Estimates from a network trained on simulations for real and hypothetical materials (not simulated directly).

Formula	Space group	System	Method	Remark	Result
monoclinic Sr6Y2Ga4O15	C2, No. 5	Cr_Sr, at the defect's most favorable μ limit	ML-r2SCAN with HSE06 band edges	further charges may be stable	defect formation energy with E_F halfway between the VBM and CBM 1.53 eV
iridium (110)–1L-HfS2 interface	-	-	ML-r2SCAN+rVV10 with HSE06 band edges	this method failed a lab check	n-type SBH 0.60 eV